Machine-learning estimates, not calculations

[surrogate r2SCAN+rVV10] IrO₂ (101) [P4₂/mnm]/CdAs₂ (100) [I4₁22] interface (remark: this method failed a lab check: work of separation): work of separation = 1.37 J/m2
[surrogate r2SCAN+rVV10] Fm-3m CsF(110) on I-42d CuInSe2(110): work of separation = 0.66 J/m2
[surrogate r2SCAN+rVV10] Tc (101̄0) [P6₃/mmc]/LiI (110) [Fm3̄m] interface (remark: this method failed a lab check: work of separation): work of separation = 0.77 J/m2
[surrogate r2SCAN+rVV10] Mg (101̄1) [P6₃/mmc]/HfRu (110) [Pm3̄m] interface: work of separation = 2.67 J/m2
[surrogate r2SCAN+rVV10] Zr₅Ge₃ (101̄0) [P6₃/mcm]/YPt₃ (100) [Pm3̄m] interface: work of separation = 4.82 J/m2
[surrogate r2SCAN+rVV10] R-3m RbTmS2(10-11) on Pnma BaBr2(101): work of separation = 0.58 J/m2
[surrogate r2SCAN+rVV10] Sn (110) [I4₁/amd]/CuAl₂ (101) [I4/mcm] interface: work of separation = 1.64 J/m2
[surrogate r2SCAN+rVV10] Re(0001) on YPO4(100) (zircon structure) (remark: this method failed a lab check: a work of adhesion's change between two substrates): work of separation = 0.87 J/m2
[surrogate r2SCAN+rVV10] ScRh₃ (111) [Pm3̄m]/In (110) [I4/mmm] interface: work of separation = 2.9 J/m2
[surrogate r2SCAN+rVV10] K₂O (111) [Fm3̄m]/ZnGeN₂ (010) [Pna2₁] interface: work of separation = 0.58 J/m2
[surrogate r2SCAN+rVV10] Pm-3n V3Ge(100) on Fm-3m Cu(100): work of separation = 3.19 J/m2
[surrogate r2SCAN+rVV10] Ir₃Si₄ (100) [Pnma]/LaMg (100) [Pm3̄m] interface: work of separation = 2.9 J/m2
[surrogate r2SCAN+rVV10] HfRu (110) [Pm3̄m]/TaSi₂ (0001) [P6₄22] interface: work of separation = 4.45 J/m2
[surrogate r2SCAN+rVV10] P6/mmm MgB2(10-11) on Cmc21 WP2(021): work of separation = 1.79 J/m2
[surrogate r2SCAN+rVV10] Cmcm Nb2B3(010) on Pnnm Zr2Se(100): work of separation = 2.59 J/m2
[surrogate r2SCAN+rVV10] Fm-3m PrH2(111) on Ibam Ba2ZnAs2(110) (remark: this method failed a lab check: work of separation): work of separation = 0.58 J/m2
[surrogate r2SCAN+rVV10] BaSnF₆ (112̄0) [R3̄]/RuGa₂ (010) [Fddd] interface: work of separation = 0.41 J/m2
[surrogate r2SCAN+rVV10] TaN (101̄0) [P6̄m2]/LaSF (001) [P4/nmm] interface (remark: this method failed a lab check: work of separation): work of separation = 0.49 J/m2
[surrogate r2SCAN+rVV10] Nb (110) in contact with Ti-terminated TiB₂ (0001) (remark: this method has passed no lab check, and failed one on pairs that react): work of separation = 4.91 J/m2
[surrogate r2SCAN+rVV10] P-3m1 TiSe2(0001) on P63mc AlN(0001)A (remark: this method failed a lab check: work of separation): work of separation = 1.05 J/m2
[surrogate r2SCAN+rVV10] Ra (110) [Im3̄m]/Y₄C₅ (010) [Pbam] interface: work of separation = 1.32 J/m2
[surrogate r2SCAN+rVV10] Zr₂InN (101̄0) [P6₃/mmc]/Cu (111) [Fm3̄m] interface: work of separation = 1.95 J/m2
[surrogate r2SCAN+rVV10] YSi (010) [Cmcm]/MgTa₂O₆ (101) [P4₂/mnm] interface (remark: this method failed a lab check: work of separation): work of separation = 1.39 J/m2
[surrogate r2SCAN+rVV10] P4/mmm CoPt(001) on F-43m CdSe(100) (remark: this method failed a lab check: work of separation): work of separation = 2.24 J/m2